A fitted model's guesses for materials that may not exist (not first-principles results)

ML-r2SCAN+rVV10 with HSE06 band edges run on WMoS4 (space group P-3m1), F on S's site, in the growth that favours it most (remark: further charges may be stable) finished: formation energy at the VBM for charge state -1 = 2.78 eV